Predictions of a model fitted to DFT for known or invented materials.

[ML-DFT (r2SCAN)] Fr3Tl2AgI2F4 [C2/m]: optical dielectric constant = 3.48
[ML-DFT (r2SCAN)] RaAl2Si2O8 [P-3c1]: optical dielectric constant = 2.55